Machine-learning estimates, not calculations

## bulk 2H-MoS2, interstitial F with the Fe interstitial as its nearest neighbour
ML-estimated HSE06 results
binding energy (positive if they attract) (F_i(-1) + Fe_i(+2) → F_i–Fe_i(+1)): 0.94 eV

## θ-Al2O3, interstitial Cl next to interstitial Li
ML-HSE06 results
binding energy associated with Cl_i(+1) + Li_i(+1) → Cl_i–Li_i(+2): -0.19 eV

## zinc-blende GaAs, zirconium in place of one gallium atom next to a sodium interstitial
ML-estimated HSE06 results
defect-pair binding energy for Zr_Ga(+1) + Na_i(+1) + 2 e⁻ → Zr_Ga–Na_i(0): 0.02 eV

## wurtzite GaN, Nb_Ga-Sn_Ga complex
ML-HSE06 results
binding energy associated with Nb_Ga(+2) + Sn_Ga(+1) → Nb_Ga–Sn_Ga(+3): -0.86 eV

## monoclinic Ga2O3, Al_Ga-Na_Ga complex
estimated HSE06 results
binding energy (positive if they attract) (between neutral defects): 0.1 eV

## InGaZnO4 [P2/m], empty Ga lattice site paired with O occupying one In site at nearest-neighbour distance, an ordered alloy
ML-predicted HSE06 results
binding energy (Fermi level at mid-gap): 1.16 eV

## baddeleyite-type HfO2, first-neighbour pair formed by interstitial Ni and the Li_i defect
ML-HSE06 results
binding energy (positive if they attract) (Li_i(+1) + Ni_i(+3) → Li_i–Ni_i(+4)): -0.56 eV

## A-La2O3, interstitial La in the first coordination shell of the Lu_La substitutional defect
ML-HSE06 results
binding energy evaluated at mid-gap: 0.49 eV